Note: every value here is a machine-learned estimate of the named method's result; none was calculated or measured. Some random noise has been added.

In the case of the CuZn(110)/CuAl2-type Ni2B(101) interface with 9.4e14 S atoms per square centimetre (remark: this method has passed no lab check, and failed one on pairs that react), the separation energy per unit area (after relaxation, impurity kept on the side that minimizes the energy) from ML-predicted r2SCAN+rVV10 is 1.5 J/m².
Applied to Au(001) on rutile-type IrO2(110) with S impurities at 6.3e14 cm⁻² where the two meet (remark: this method has passed no lab check, and failed one on pairs that react), ML-predicted r2SCAN+rVV10 gives the impurity-modified work of separation as about 1.04 J/m².
Property: relaxed work of separation (impurity left on the energetically preferred surface); system: Co(0001) on HfO2(111) (baddeleyite type) with an amount of C equivalent to 0.56 ML where the two meet (remark: this method failed a lab check: a work of adhesion's change between two substrates); ML-predicted r2SCAN+rVV10 value: 1.26 J/m².
Using ML-predicted r²SCAN, we find that the relaxed film-substrate work of separation for Rh(111)/monazite-type LaPO4(010) with 1.0e15 H atoms per square centimetre between film and substrate (remark: not checked against measurements) is about 0.19 J/m².
Going by ML-predicted r²SCAN, the relaxed film-substrate work of separation for an interface holding 5.7 B atoms per square nanometre between Cu(111) and Ga2O3(100) (β-gallia type) (remark: not checked against measurements) should be 1.0 J/m².
Our ML-predicted r²SCAN estimate of the work of separation (relaxed, with the impurity staying on whichever surface gives the lower energy) for rutile-type RuO2(110) covered first with Cl at 0.53 monolayer coverage and then with Au(111) (remark: not checked against measurements) is 0.21 J/m².
For a layer of Pt(001) on a substrate of rutile-type RuO2(100) with Si at a coverage of 1/3 ML sandwiched between them (remark: not checked against measurements), ML-predicted r²SCAN gives the impurity-modified work of separation as about 1.7 J/m².
For Al(001) bonded to Al2O3(0001) (corundum type) with 8.2 atoms of C per square nanometre in between (remark: not checked against measurements), ML-predicted r²SCAN gives the relaxed separation work (lower of the values for leaving the impurity on the film or on the substrate) as about 1.07 J/m².
With the ML-predicted r2SCAN+rVV10 functional, the relaxed interfacial work of separation for the Cu(001)-on-anti-anatase-type Mo2N(001) interface carrying F at a coverage of 0.92 ML (remark: this method has passed no lab check, and failed one on pairs that react) works out to 1.8 J/m².
With ML-predicted r2SCAN+rVV10, the work of separation (relaxed, with the impurity staying on whichever surface gives the lower energy) for Y(0001) on HfO2(210) (polar orthorhombic hafnia type) with 1.00 ML of N trapped beneath the film (remark: this method failed a lab check: a work of adhesion's change between two substrates) is about 2.3 J/m².
